Estimates, from a fitted model

# ML-estimated heat conductivity [W/m·K]; ML-estimated hardness [GPa]; ML-estimated Debye temperature [K]
MnAs0.98P0.02 = 8.4 2.82 290
ordered Cs0.5K0.5I = 1.06 0.131 113
BeAl1.97Cr0.03O4 = 26.8 18.1 1039
CuSbSO = 1.22 2.36 299
Ca0.8Ba0.2Cl2 = 1.31 0.74 248
CuSb2CO8 = 4.69 6.3 380
CuBiH2S = 1.89 1.62 207
Bi2SeS2 = 1.02 1.24 191